Properties predicted by machine learning for materials that may not exist

ML-r2SCAN+U predicts that tetragonal Sr₂YRuO₆ (strontium yttrium ruthenate) in #139 has a VB1–VB2 splitting in the spin channel of the VBM of 0.28 eV.

ML-r2SCAN+U predicts that rhombohedral chromium molybdenum oxide (CrMo₂O₆) in #148 has a VB1–VB2 splitting in the spin channel of the VBM of 0.06 eV.

ML-DFT-r2SCAN gives monoclinic Si₃Ag₄MnS₈ in #12 a VB1–VB2 splitting in the spin channel of the VBM of 0.02 eV.

ML-r2SCAN+U gives monoclinic Bi₂CrSb₃P₂O₁₆ in #6 a VB1–VB2 splitting in the spin channel of the VBM of 0.09 eV.

ML-r2SCAN+U gives Co3O3(VO4) in R3m a VB1–VB2 splitting in the spin channel of the VBM of 0.01 eV.

ML-r2SCAN+U+rVV10 gives rhombohedral cesium sodium manganese chloride (Cs₃NaMnCl₆) in #167 a VB1–VB2 splitting in the spin channel of the VBM of 0.00 eV.

ML-DFT-r2SCAN predicts that tetragonal barium manganese phosphide (BaMn₂P₂) in #139 has a VB1–VB2 splitting in the spin channel of the VBM of 0.08 eV.

ML-r2SCAN+U gives tetragonal calcium chromium oxide (Ca₃Cr₂O₇) in #139 a VB1–VB2 splitting in the spin channel of the VBM of 0.01 eV.

ML-DFT-r2SCAN gives cubic potassium vanadium hydride (K₆VH₈) in #225 a VB1–VB2 splitting in the spin channel of the VBM of 0.01 eV.

ML-r2SCAN+rVV10 gives KUS3 in Pm-3m a VB1–VB2 splitting in the spin channel of the VBM of 0.00 eV.

ML-DFT-r2SCAN predicts that orthorhombic Lu₂ScB₃Ir₂O₁₄ in #16 has a VB1–VB2 splitting in the spin channel of the VBM of 0.00 eV.

ML-DFT-r2SCAN gives tetragonal CeON in #129 a VB1–VB2 splitting in the spin channel of the VBM of 0.01 eV.

ML-r2SCAN+U+rVV10 predicts that triclinic C₁₄H₂₀MnNb₂O₁₄ in #2 has a VB1–VB2 splitting in the spin channel of the VBM of 0.18 eV.

ML-r2SCAN+rVV10 predicts that monoclinic NiSeO₃ (nickel selenite) in #11 has a VB1–VB2 splitting in the spin channel of the VBM of 0.04 eV.

ML-r2SCAN+U gives orthorhombic lithium magnesium nickel fluoride (Li₂MgNiF₆) in #38 a VB1–VB2 splitting in the spin channel of the VBM of 0.02 eV.

ML-r2SCAN+U gives monoclinic calcium iridium uranium oxide (Ca₂IrUO₆) in #14 a VB1–VB2 splitting in the spin channel of the VBM of 0.01 eV.

ML-r2SCAN+U gives monoclinic PaMoP₂O₈ in #12 a VB1–VB2 splitting in the spin channel of the VBM of 1.46 eV.

ML-r2SCAN+U predicts that orthorhombic NiTe₃S₉ in #56 has a VB1–VB2 splitting in the spin channel of the VBM of 0.01 eV.

ML-r2SCAN+rVV10 gives MoSe3 in P21/c a VB1–VB2 splitting in the spin channel of the VBM of 0.02 eV.

ML-r2SCAN+rVV10 gives tetragonal ReTl₂Br₅F in #107 a VB1–VB2 splitting in the spin channel of the VBM of 0.05 eV.

ML-r2SCAN+U predicts that rhombohedral radium manganese fluoride (RaMnF₆) in #166 has a VB1–VB2 splitting in the spin channel of the VBM of 0.04 eV.

ML-r2SCAN+U predicts that triclinic Ni₂Mn₃CaP₆O₂₄ in #1 has a VB1–VB2 splitting in the spin channel of the VBM of 0.25 eV.

ML-r2SCAN+U predicts that monoclinic Ni₆OF₁₁ in #8 has a VB1–VB2 splitting in the spin channel of the VBM of 0.16 eV.

ML-r2SCAN+U predicts that orthorhombic MnBaOF₄ in #43 has a VB1–VB2 splitting in the spin channel of the VBM of 0.01 eV.